Estimates, from a fitted model

Columns: ML-estimated formation enthalpy per atom [eV/atom]; ML-estimated volume per atom [Å³]; ML-estimated thermal conductivity [W/(cm K)]; ML-estimated bulk modulus [GPa]
Rb6BiSe6 | -1.09 37.5 0.00489 15.4
Ge$_2$Ir | -0.29 16.71 0.180 166
Sb$_3$N$_5$ | 0.45 14.94 0.114 59
Sr$_4$Mg$_3$Sn$_6$CO$_{21}$ | -2.51 12.41 0.0250 137
CuZr3 | -0.14 20.1 0.127 101
Tl2Se3 | -0.23 28.1 0.0054 22.2
C18SCl22 | -0.10 20.1 0.0193 9.4
Co$_{0.6298}$Mn$_{0.0402}$S$_2$ | -0.43 16.28 0.064 76
InCo | -0.03 15.56 0.254 121
Na$_4$Ho$_3$As$_3$S$_4$O$_{22}$ | -2.21 13.26 0.0134 56
LiKH3ClO4 | -1.01 12.36 0.0097 22.5
H$_6$NiO$_7$Te | -1.12 8.51 0.0202 49.8
CoNMo | -0.27 10.47 0.118 298
Sc$_2$Al$_3$ | -0.55 18.66 0.331 88
R3m AgSnN | 0.26 18.38 0.0340 63
SnCd3 | -0.01 22.9 0.62 51
BaF$_3$ | -3.24 15.53 0.0174 55
CuH$_4$Cl$_2$O$_8$ | -0.46 11.04 0.0152 22.9
SiP$_3$ | -0.18 16.79 0.218 65
Ta$_2$Pt | -0.44 17.01 0.103 269
Hf$_{0.2}$Zr$_{0.8}$N$_{0.56}$ | -1.52 15.33 0.214 175
ZrAu | -0.59 19.63 0.369 141
MgZr | -0.04 22.7 0.260 63
Co$_{0.3}$Cu$_{0.7}$S$_{0.89}$ | -0.36 16.60 0.0461 80